AlPt6Se (P4/mmm) / ML-r2SCAN / g(E_F) 0.68 per eV per atom